Output of a DFT surrogate:

When the Rb2O (111) (Fm-3m)/ZrS2 (0001) (P-3m1) heterointerface is calculated with ML-r2SCAN+rVV10 with HSE06 band edges, the band offset VBM(Rb2O) − VBM(ZrS2) is 0.75 eV.

When Ti4Al2N (space group P-3m1) is calculated with ML-DFT-r2SCAN, the unscreened plasma frequency is 2.59 eV.

We ran ML-r2SCAN+rVV10 on CaWO4 (001) (I41/a) with a VRh3 (100) (Pm-3m) overlayer, lattice match 2 (remark: this method failed a lab check) and found that its work of separation W_sep is 1.88 J m⁻².

When Hf2ZrNi3PdAs4 (space group Pm) is calculated with ML-DFT-r2SCAN, the unscreened plasma frequency is 0.99 eV.

When BeCo on AlGaN2 (0001) is calculated with ML-r2SCAN with HSE06 band edges (remark: this method failed a lab check), the n-SBH is 1.66 eV.

We ran ML-DFT-r2SCAN on the EuZnIn3 (100) surface (space group I4mm) and found that its surface energy σ is 0.70 J m⁻².

We ran ML-r2SCAN+rVV10 with HSE06 band edges on R-3 Ba2BiSbO6(0001) on P-4m2 CdZnTe2(100) [zincblende (110)] and found that its band offset VBM(Ba2BiSbO6) − VBM(CdZnTe2) is -0.26 eV.

When P21/m TaSe3(001) on Im-3 IrAs3(110) is calculated with ML-r2SCAN+rVV10 with HSE06 band edges (remark: this method failed a lab check), the n-SBH is 0.95 eV.